## PtSe2 monolayer supported on VSe2
ML-r²SCAN+rVV10 with HSE06 band edges results
remark: this method failed a lab check
barrier height Φ_Bn: 1.0 eV

## WS2 monolayer supported on ZrN (100)
ML-r²SCAN+rVV10 with HSE06 band edges results
remark: this method failed a lab check
barrier height Φ_Bn: 0.2 eV

## WSi2N4 monolayer supported on Ni (111)
ML-r²SCAN+rVV10 with HSE06 band edges results
remark: this method failed a lab check
barrier height Φ_Bn: 0.8 eV

## MoTe2 monolayer supported on Sb (0001)
ML-r²SCAN+rVV10 with HSE06 band edges results
remark: this method failed a lab check
barrier height Φ_Bn: 0.4 eV

## monolayer GeSe on Ga(010)
ML-r²SCAN+rVV10 with HSE06 band edges results
remark: this method failed a lab check
barrier height Φ_Bn: 0.9 eV

## monolayer ZrS3 on Sn(100)
ML-r²SCAN+rVV10 with HSE06 band edges results
remark: this method failed a lab check
barrier height Φ_Bn: 0.1 eV

## h-BN monolayer supported on Pd (110)
ML-r²SCAN+rVV10 with HSE06 band edges results
remark: this method failed a lab check
barrier height Φ_Bn: 2.7 eV

## ZrS2 monolayer supported on ZrSiTe
ML-r²SCAN+rVV10 with HSE06 band edges results
remark: this method failed a lab check
barrier height Φ_Bn: 0.3 eV

## monolayer WSe2 on Cu(110)
ML-r²SCAN+rVV10 with HSE06 band edges results
remark: this method failed a lab check
barrier height Φ_Bn: 0.6 eV

## α-In2Se3 monolayer (tetrahedral In down) supported on Cu (110)
ML-r²SCAN+rVV10 with HSE06 band edges results
remark: this method failed a lab check
barrier height Φ_Bn: 0.2 eV

## monolayer MoSi2N4 on Ni(111)
ML-r²SCAN+rVV10 with HSE06 band edges results
remark: this method failed a lab check
barrier height Φ_Bn: 0.2 eV

## BiOI monolayer supported on Ag (100)
ML-r²SCAN+rVV10 with HSE06 band edges results
remark: this method failed a lab check
barrier height Φ_Bn: -0.6 eV

## SnS monolayer supported on Ir (110)
ML-r²SCAN+rVV10 with HSE06 band edges results
remark: this method failed a lab check
barrier height Φ_Bn: 0.7 eV

## WS2 monolayer supported on Bi (01-12)
ML-r²SCAN+rVV10 with HSE06 band edges results
remark: this method failed a lab check
barrier height Φ_Bn: 0.5 eV

## monolayer InSe on Td-MoTe2
ML-r²SCAN+rVV10 with HSE06 band edges results
remark: this method failed a lab check
barrier height Φ_Bn: 0.7 eV

## WSSe monolayer (S side down) supported on NbN (100)
ML-r²SCAN+rVV10 with HSE06 band edges results
remark: this method failed a lab check
barrier height Φ_Bn: 0.3 eV